Surrogate-model predictions

{"compound": "Mo2B(211)/Fe3Al(100) stack", "method": "ML-estimated r2SCAN+rVV10", "interfacial work of separation [J m⁻²]": 4.71}
{"compound": "RbNdS2(10-14)/GaSb(110) stack", "method": "ML-estimated r2SCAN+rVV10", "interfacial work of separation [J m⁻²]": 0.43}
{"compound": "MgCl2(0001)/Cu2ZnSiS4(010) stack", "method": "ML-estimated r2SCAN+rVV10", "interfacial work of separation [J m⁻²]": 0.23}
{"compound": "P63/mcm Mn5Ge3(10-10) on P-4m2 InGaSb2(100) [zincblende (110)]", "method": "ML-estimated r2SCAN+rVV10", "remark": "this method failed a lab check: work of separation", "interfacial work of separation [J m⁻²]": 1.32}
{"compound": "Pd(111)/B-terminated TaB2(0001) (aluminium diboride structure)", "method": "ML-estimated r2SCAN+rVV10", "remark": "this method has passed no lab check, and failed one on pairs that react", "interfacial work of separation [J m⁻²]": 3.92}
{"compound": "Fe(110)/SrMg2As2(10-11) stack", "method": "ML-estimated r2SCAN+rVV10", "remark": "this method failed a lab check: work of separation", "interfacial work of separation [J m⁻²]": 1.41}
{"compound": "W2B(211)/ZrOS(110) stack", "method": "ML-estimated r2SCAN+rVV10", "remark": "this method failed a lab check: work of separation", "interfacial work of separation [J m⁻²]": 2.09}
{"compound": "Zr3AlN(010)/TmOI(001) stack", "method": "ML-estimated r2SCAN+rVV10", "remark": "this method failed a lab check: work of separation", "interfacial work of separation [J m⁻²]": 1.07}
{"compound": "P4/nmm InBi(001) on P63/mmc Ru(10-11)", "method": "ML-estimated r2SCAN+rVV10", "interfacial work of separation [J m⁻²]": 2.41}
{"compound": "YPt2(100)/LaRh2(100) stack", "method": "ML-estimated r2SCAN+rVV10", "interfacial work of separation [J m⁻²]": 4.34}
{"compound": "Mo3B2(100)/Y2C(0001) stack", "method": "ML-estimated r2SCAN+rVV10", "interfacial work of separation [J m⁻²]": 3.27}